BaCu(SeO₃)₂ (space group P2₁/c, No. 14) by ML-hybrid DFT (HSE06) -> reflectance in the transparent region below the gap 0.081
ClAuF₇ (space group P422, No. 89) by ML-hybrid DFT (HSE06) -> reflectance in the transparent region below the gap 0.0627
WMoSeO₃ (space group P6̄m2, No. 187) by ML-hybrid DFT (HSE06) -> reflectance in the transparent region below the gap 0.247
CaMg₂F₆ (space group P3̄1m, No. 162) by ML-r2SCAN+U and HSE06 -> reflectance in the transparent region below the gap 0.0270
LiBaAl₃N₄ (space group P1̄, No. 2) by ML-r2SCAN and r2SCAN+rVV10 -> reflectance in the transparent region below the gap 0.145
Ca₆MgCdO₈ (space group Pmn2₁, No. 31) by ML-hybrid DFT (HSE06) -> reflectance in the transparent region below the gap 0.091
MgNiS₂O₆ (space group P1̄, No. 2) by ML-DFT (r2SCAN) -> reflectance in the transparent region below the gap 0.079
CsYMnTe₃ (space group Cmcm, No. 63) by ML-hybrid DFT (HSE06) -> reflectance in the transparent region below the gap 0.172